Formula & Theory & Remark & Adhesion work (no more than twice the surface energy of the metal) [J m-2] \\
\hline
K(110)/LiCl(001) (rock salt type) & ML-r2SCAN+rVV10 & this method failed a lab check & 0.189 \\
Al(111)/Ti-terminated PbTiO3(100) (tetragonal perovskite type) & ML-r2SCAN+rVV10 & this method failed a lab check & 1.26 \\
La(111)/KCl(110) (rock salt type) & ML-r2SCAN+rVV10 & this method failed a lab check & 0.476 \\
Cu(111)/PbF2(110) (fluorite type) & ML-r2SCAN+rVV10 & this method failed a lab check & 0.56 \\
Pt(111)/Ta-terminated TaN(10−11) (tungsten carbide structure) & ML-r2SCAN+rVV10 & this method failed a lab check & 4.23 \\
In(101) on YAlO3(001) (orthorhombic perovskite structure) & ML-r2SCAN+rVV10 & this method failed a lab check & 0.75 \\
Al3Sc(111)/N-terminated Ta2N(11−21) (ε-Fe2N type) & ML-r2SCAN+rVV10 & this method failed a lab check & 2.51 \\
Na(110)/IrSi(010) (MnP type) & ML-r2SCAN+rVV10 & this method failed a lab check & 0.54 \\
Ta(110)/C-terminated W2C(110) (ζ-Fe2N type) & ML-r2SCAN+rVV10 & this method failed a lab check & 4.70 \\
Li(110)/AlF3(01−12) (rhombohedral trifluoride type) & ML-r2SCAN+rVV10 & this method failed a lab check & 0.84 \\
Ru(0001)/Al-terminated Ta2AlC(0001) (211 MAX type) & ML-r2SCAN+rVV10 & this method failed a lab check & 4.85 \\
Ir(111)/CaO(001) (rock salt type) & ML-r2SCAN+rVV10 & this method failed a lab check & 1.03 \\